Within ML-r2SCAN+rVV10, SrGeN2 [Cmce] is found to have a shear modulus of 47.0 GPa.